Estimated by a model fitted to DFT

crystal; space group; system; theory; migration barrier [eV]
3C-SiC; F4̄3m, #216; C-vacancy-assisted migration of C-site Au, 1+ charge state; estimated DFT (r2SCAN); 5.1
rutile TiO₂; P4₂/mnm, #136; Moᵢ migration, 6+ charge state; ML-estimated hybrid DFT (HSE06); 1.29